Estimated by a model fitted to DFT

compound	method	remark	work of separation [J/m²]
cubic RbH(100)/cubic CaS(100) junction	ML-predicted r2SCAN+rVV10	-	0.58
Zr(0001) in contact with BeAl2O4(101)	ML-predicted r2SCAN+rVV10	this method failed a lab check: a work of adhesion's change between two substrates	2.27
cubic Fe(110)/tetragonal MgSiAs2(101) junction	ML-predicted r2SCAN+rVV10	this method failed a lab check: work of separation	2.4
tetragonal WSi2(001)/orthorhombic Ba2PdF6(100) junction	ML-predicted r2SCAN+rVV10	this method failed a lab check: work of separation	1.78
NaTl-type LiGa(110)/cubic TbNiSb(100) junction	ML-predicted r2SCAN+rVV10	this method failed a lab check: work of separation	1.65
orthorhombic Pd2B(110)/fluorite ThO2(110) junction	ML-predicted r2SCAN+rVV10	this method failed a lab check: work of separation	1.1
rhombohedral Bi(01-12)/cubic TaC(100) junction	ML-predicted r2SCAN+rVV10	-	0.95
hexagonal Ru7B3(0001)/orthorhombic RuB2(001) junction	ML-predicted r2SCAN+rVV10	-	4.23
anti-ThCr2Si2-type Gd2BiO2(103)/tetragonal SrS2(112) junction	ML-predicted r2SCAN+rVV10	this method failed a lab check: work of separation	1.25
hexagonal SrCuAs(10-10)/cubic GaSb(100) junction	ML-predicted r2SCAN+rVV10	-	1.24
η′-Cu6Sn5(110)/fcc Al(100) junction	ML-predicted r2SCAN+rVV10	-	2.02
palmierite-type Ba3P2O8(0001)/rhombohedral La4Ti3O12(0001) junction	ML-predicted r2SCAN+rVV10	-	1.39
P212121 BaGeO3(001) on Fm-3m MgO(100)	ML-predicted r2SCAN+rVV10	-	0.74
Ir(001) in contact with RhSi(110)	ML-predicted r2SCAN+rVV10	this method has passed no lab check, and failed one on pairs that react	4.43
cubic GaP(110)/rhombohedral NaErS2(0001) junction	ML-predicted r2SCAN+rVV10	-	0.26
Pb(111) in contact with ZnTiO3(10−14)	ML-predicted r2SCAN+rVV10	this method failed a lab check: a work of adhesion's change between two substrates	0.53
Pm-3m FeCo(110) on P63/mmc Zr(0001)	ML-predicted r2SCAN+rVV10	-	4.48
tetragonal Sn(101)/cubic YN(100) junction	ML-predicted r2SCAN+rVV10	this method failed a lab check: work of separation	1.07
Zn(0001) on In2O3(11−20) (corundum structure)	ML-predicted r2SCAN+rVV10	this method failed a lab check: a work of adhesion's change between two substrates	0.93
sodalite-type Ca4Al6O13(100)/cubic ZnSe2(100) junction	ML-predicted r2SCAN+rVV10	-	0.71
Ti(0001) on ReB2(11−20) (rhenium diboride structure)	ML-predicted r2SCAN+rVV10	this method has passed no lab check, and failed one on pairs that react	6.07
Fm-3m RbH(110) on Cmcm CaPtO3(110)	ML-predicted r2SCAN+rVV10	-	1.44
β-Mo2N(001)/tetragonal PbF4(001) junction	ML-predicted r2SCAN+rVV10	this method failed a lab check: work of separation	5.37
R-3c InBO3(10-11) on P212121 Ag2GeO3(010)	ML-predicted r2SCAN+rVV10	-	1.35
tetragonal ZrO2(001)/hexagonal CdSe(10-10) junction	ML-predicted r2SCAN+rVV10	-	0.79
hexagonal Be(0001)/cubic LaZn(100) junction	ML-predicted r2SCAN+rVV10	-	2.59
Cu3Au(111) on V-ended VB2(0001) (aluminium diboride structure)	ML-predicted r2SCAN+rVV10	this method has passed no lab check, and failed one on pairs that react	4.08
hexagonal ZrNi3(10-10)/tetragonal Sr2TiO4(110) junction	ML-predicted r2SCAN+rVV10	this method failed a lab check: work of separation	1.71
cubic MgTe2(110)/orthorhombic BaMgF4(010) junction	ML-predicted r2SCAN+rVV10	-	0.33
orthorhombic ScAlN2(100) [wurtzite (11-20)]/orthorhombic SnS(100) junction	ML-predicted r2SCAN+rVV10	-	1.1
Pmmn RuB2(100) on P6/mmm Li3N(11-20)	ML-predicted r2SCAN+rVV10	this method failed a lab check: work of separation	2.99
α-Ti3AlC2(0001)/monoclinic NbTe2(20-1) junction	ML-predicted r2SCAN+rVV10	-	2.43